Machine-learning estimates, not calculations

Within ML-estimated HSE06, Ta on the W sublattice next to one Ca atom in place of a host W atom in 2H-WSe2 is found to have a binding energy (positive if they attract) (Ca_W(-3) + Ta_W(-1) → Ca_W–Ta_W(-4)) of -1.23 eV.